- rhombohedral B4Ga3O12Y (space group R32, No. 155): ML-HSE06 ε∞ 3.2
- monoclinic Ca2N4VY (space group Cc, No. 9): ML-HSE06 ε∞ 5.5